Surrogate-model predictions

[ML-predicted DFT-HSE06] 4H-silicon carbide, Sc–C complex (Sc_C–C_i) (remark: shallow levels aren't counted): E_c − ε(-2/-1) = 0.04 eV
[ML-predicted DFT-HSE06] m-hafnium dioxide, Hf–vacancy complex (Hf_O–V_O) (remark: shallow levels aren't counted): E_c − ε(+6/+8) = 4.01 eV